Estimated by a model fitted to DFT

{"compound": "Fm-3m Au(110) on R-3m Ba3Nb2O8(0001)", "method": "ML-estimated r²SCAN+rVV10", "remark": "this method failed a lab check: work of separation", "work per unit area to separate the interface into two free surfaces [J m-2]": 0.5}
{"compound": "film of rhombohedral GaF₃(011̄2) on monoclinic Te₂O₅(001)", "method": "ML-estimated r²SCAN+rVV10", "work per unit area to separate the interface into two free surfaces [J m-2]": 1.59}
{"compound": "film of tetragonal CoPt(001) on orthorhombic ZnGeN₂(010)", "method": "ML-estimated r²SCAN+rVV10", "remark": "this method failed a lab check: work of separation", "work per unit area to separate the interface into two free surfaces [J m-2]": 2.99}
{"compound": "film of orthorhombic Cr₃C₂(001) on TiO₂(101) (P4₂/mnm)", "method": "ML-estimated r²SCAN+rVV10", "remark": "this method failed a lab check: work of separation", "work per unit area to separate the interface into two free surfaces [J m-2]": 2.55}